## monoclinic RbSbCl$_{4}$ (No. 15)
ML-r2SCAN+rVV10 results
predicted lowest direct bandgap: 3.6 eV

## triclinic Ag$_{2}$GaAlS$_{4}$ (No. 2)
ML-r²SCAN results
predicted lowest direct bandgap: 2.1 eV

## triclinic MgNbO$_{3}$ (No. 2)
ML-r2SCAN+rVV10 results
predicted lowest direct bandgap: 0.9 eV

## monoclinic KLi$_{3}$Te$_{2}$ (No. 12)
ML-r2SCANh results
predicted lowest direct bandgap: 3.6 eV

## rhombohedral Pb$_{5}$Br$_{2}$Cl$_{8}$ (No. 160)
ML-r2SCAN+rVV10 results
predicted lowest direct bandgap: 3.6 eV

## monoclinic FeO$_{2}$Br$_{2}$ (No. 12)
ML-r2SCAN+rVV10 results
predicted lowest direct bandgap: 1.0 eV

## tetragonal K$_{3}$CuH$_{4}$ (No. 121)
ML-HSE06 results
predicted lowest direct bandgap: 3.6 eV

## cubic ZnMnIn$_{4}$O$_{8}$ (No. 216)
ML-r2SCAN+U results
predicted lowest direct bandgap: 0.9 eV

## monoclinic Ba$_{2}$Ca$_{4}$Mn$_{3}$O$_{12}$ (No. 4)
ML-r²SCAN results
predicted lowest direct bandgap: 2.0 eV

## monoclinic Rb$_{3}$Tl$_{3}$Pd$_{2}$Cl$_{12}$ (No. 12)
ML-r2SCAN+U results
predicted lowest direct bandgap: 1.5 eV

## Li2CaUSe4 (P2/m)
ML-HSE06 results
predicted lowest direct bandgap: 2.1 eV

## C14H15BrN2O4 (P21)
ML-HSE06 results
predicted lowest direct bandgap: 4.3 eV

## monoclinic ScIn$_{5}$P$_{6}$ (No. 8)
ML-r²SCAN results
predicted lowest direct bandgap: 1.5 eV

## triclinic TiB$_{4}$Se$_{2}$N$_{4}$ (No. 2)
ML-r2SCANh results
predicted lowest direct bandgap: 1.2 eV

## orthorhombic GaAs$_{2}$ (No. 33)
ML-r2SCANh results
predicted lowest direct bandgap: 1.7 eV

## tetragonal Ta$_{2}$FeNiIn$_{2}$ (No. 122)
ML-HSE06 results
predicted lowest direct bandgap: 0.8 eV

## trigonal YbMg$_{8}$V$_{3}$O$_{12}$ (No. 164)
ML-HSE06 results
predicted lowest direct bandgap: 2.3 eV

## triclinic C$_{16}$H$_{6}$MnN$_{8}$ (No. 2)
ML-HSE06 results
predicted lowest direct bandgap: 2.9 eV

## orthorhombic GeS (No. 63)
ML-rev-vdW-DF2 results
predicted lowest direct bandgap: 0.5 eV

## monoclinic GaCrN$_{2}$ (No. 10)
ML-r²SCAN results
predicted lowest direct bandgap: 1.3 eV

## PdBeS2 (Pna21)
ML-r²SCAN results
predicted lowest direct bandgap: 1.2 eV

## triclinic Ge$_{5}$Te$_{4}$SeS (No. 1)
ML-optB86b-vdW results
predicted lowest direct bandgap: 0.5 eV

## BiAl2O4(ONa) (P31)
ML-HSE06 results
predicted lowest direct bandgap: 5.0 eV

## rhombohedral Be$_{15}$VS$_{16}$ (No. 160)
ML-r²SCAN results
predicted lowest direct bandgap: 1.4 eV

## triclinic YBiAs$_{3}$P$_{3}$O$_{18}$ (No. 2)
ML-r²SCAN results
predicted lowest direct bandgap: 4.4 eV

## BSbTe3 (P-31m)
ML-r2SCAN+rVV10 results
predicted lowest direct bandgap: 0.8 eV

## orthorhombic Pb$_{2}$HfO$_{4}$ (No. 55)
ML-r²SCAN results
predicted lowest direct bandgap: 2.4 eV

## Tutton's salt Rb$_{2}$Ni(SO$_{4}$)$_{2}$·6H$_{2}$O
ML-r2SCAN+U results
predicted lowest direct bandgap: 5.1 eV

## rhombohedral Gd$_{3}$GeO$_{6}$ (No. 146)
ML-r2SCAN+U results
predicted lowest direct bandgap: 3.1 eV

## orthorhombic BaRa$_{2}$CaSnSeS$_{4}$ (No. 36)
ML-r2SCAN+rVV10 results
predicted lowest direct bandgap: 1.6 eV

## monoclinic SnTe$_{2}$O$_{7}$ (No. 13)
ML-r2SCAN+rVV10 results
predicted lowest direct bandgap: 2.5 eV

## Y11Al4O25 (P1)
ML-r2SCAN+U results
predicted lowest direct bandgap: 1.0 eV